Estimates, from a fitted model

For each compound: ML-estimated elastic constant C12 [GPa]; ML-estimated Debye temperature [K]; ML-estimated average atomic volume [Å³/atom]
Mg₀.₈Zn₀.₂F₂ is 83 565 10.90
CeNi2O2C is 103 380 12.16
FePd₇ is 157 293 14.48
Ti₃.₈₄Ge₀.₁₆ is 86 405 17.34
Ge₂O₃ is 53 339 13.93
YC₃ is 57 425 13.07
GaSe0.9S0.1 is 31.7 216 24.0
TeSO is 14.3 203 21.1
In0.2Al0.8As is 51 348 23.6
HgZn₂ is 47.1 200 17.76
Ta0.12Cr0.88 is 131 538 12.64
V₀.₀₃Ti₀.₉₇S₂ is 32.2 329 19.10
La₀.₀₆Y₁.₉₄O₃ is 106 482 15.08
Cs₆H₃Fe₂Br₁₃ is 10.8 125 32.7
YbLiS₂ [I4₁/amd, #141] is 22.8 306 19.50
Cr0.91Se1.4S0.6 is 29.8 277 18.99